These calculated values have been blurred a little, so none is exact.

Using approximate r²SCAN with HSE06 band edges, we find that the hole barrier for PdH on top of β-Ga2O3(010) (remark: this method failed its lab check) is 3.08 eV.
What does approximate r²SCAN+rVV10 with HSE06 band edges give for the hole barrier of monolayer GaS on TaSe2 (remark: this method failed a lab check: a barrier's change between two contacts, against spectra)? 2.05 eV.
The predicted hole barrier for Sc3CoC4 on Ga2AsSb(001) (remark: this method failed its lab check), using approximate r²SCAN with HSE06 band edges, is about 0.61 eV.
Q: What is the approximate r²SCAN with HSE06 band edges hole barrier for a film of crystalline HfTaN2 on a-HfO2, interfacial oxygen 7 nm⁻² (remark: a learned potential made the glass; doubtful)? A: 2.9 eV.
